Rough figures, taken from calculations and perturbed at random

We ran approximate HSE06 on P on Si's site next to P on Si's site in β-Si3N4 (space group P63/m) and found that its 0/-2 level relative to the VBM is 4.31 eV.
We ran approximate HSE06 on La on Hf's site next to W on Hf's site in m-HfO2 and found that its (0/-1) level measured from the valence band maximum is 3.08 eV.